* amorphous Si67Y33 oxynitride with 37% N: ML-DFT (r2SCAN) (remark: a learned potential made the glass) ΔEf -2.47 eV per atom
* N dissolved in Ru at 600 K: ML-DFT (r2SCAN) free energy change per solute atom on segregation from the bulk to grain boundaries -1.14 eV
* In₂Mn₂O₇ [Fd3̄m, No. 227]: ML-r2SCAN+rVV10 predicted band-gap energy 1.62 eV
* Sr₂Pb₃Si₃O₁₁ (0001) surface [P6̄, No. 174], from the bulk band edges: ML-DFT (r2SCAN) ionization potential 4.86 eV